Estimates for ideal, clean interfaces

KGa3(112)/SiC(100) [F-43m] stack | ML-predicted r2SCAN+rVV10 | work of separation per unit area 3.1 J/m^2
I4/mcm W5Si3(100) on I4/m Nb5Se4(100) | ML-predicted r2SCAN+rVV10 | work of separation per unit area 1.9 J/m^2
ScB12(111)/rhombohedral Ga2O3(0001) stack | ML-predicted r2SCAN+rVV10 (remark: this method failed a lab check: work of separation) | work of separation per unit area 2 J/m^2
Nb2Se(100)/AlInAs2(100) [zincblende (110)] stack | ML-predicted r2SCAN+rVV10 (remark: this method failed a lab check: work of separation) | work of separation per unit area 1 J/m^2
SrHg(100)/MoP(10-10) stack | ML-predicted r2SCAN+rVV10 | work of separation per unit area 2.4 J/m^2
TiN(001) on SrMoO4(112) (scheelite structure) | ML-predicted r2SCAN+rVV10 (remark: this method failed a lab check: a work of adhesion's change between two substrates) | interface separation energy 0.8 J/m^2
Fd-3m LaMg2(111) on Fm-3m K2Pt(111) | ML-predicted r2SCAN+rVV10 (remark: this method failed a lab check: work of separation) | work of separation per unit area 1.3 J/m^2
Cmc21 Si2N2O(110) on Pnma YAlO3(100) | ML-predicted r2SCAN+rVV10 | work of separation per unit area 1.9 J/m^2
Rh(001) on ReB2(11−20) (rhenium diboride structure) | ML-predicted r2SCAN+rVV10 (remark: this method has passed no lab check, and failed one on pairs that react) | interface separation energy 5.5 J/m^2
NiSi(111)/PbSe(100) stack | ML-predicted r2SCAN+rVV10 (remark: this method failed a lab check: work of separation) | work of separation per unit area 1.5 J/m^2
Cu(100)/KHgF3(100) stack | ML-predicted r2SCAN+rVV10 (remark: this method failed a lab check: work of separation) | work of separation per unit area 2.4 J/m^2
Im-3m Ir3Ge7(100) on P63/mmc AuSn(10-10) | ML-predicted r2SCAN+rVV10 | work of separation per unit area 1.5 J/m^2
MgGeP2(001)/K2MgH4(001) stack | ML-predicted r2SCAN+rVV10 | work of separation per unit area 1.1 J/m^2
HfO2(210) (polar orthorhombic hafnia structure)/Cu3Au(111) interface | ML-predicted r2SCAN+rVV10 (remark: this method failed a lab check: a work of adhesion's change between two substrates) | interface separation energy 1 J/m^2
ZrB2(0001)/ε-GaSe(0001) stack | ML-predicted r2SCAN+rVV10 (remark: this method failed a lab check: work of separation) | work of separation per unit area 1.7 J/m^2
I4/mmm Gd2BiO2(001) on Pnma Sb2Se3(100) | ML-predicted r2SCAN+rVV10 (remark: this method failed a lab check: work of separation) | work of separation per unit area 2 J/m^2